Machine-learning estimates for real and hypothetical materials (not calculations)

compound & space group & functional & result \\
\hline
La15Mn2In6Ni7 & I4_1/acd, tetragonal & ML-r2SCAN & resistivity times mean free path along worst axis 65 ×10⁻¹⁶ Ω m² \\
LaMo6S8 & R-3, rhombohedral & ML-r2SCAN & volume 18.8 Å³/atom \\
SnSO3 & P2_1/m, monoclinic & ML-DD-r2SCANH with spin-orbit coupling & excess of the least direct gap over the band gap by DD-r2SCANH 0.103 eV \\
Cr2GePSe4S4 & P-1 & ML-r2SCAN+rVV10 and r2SCAN & strongest infrared line's intensity 485 km/mol \\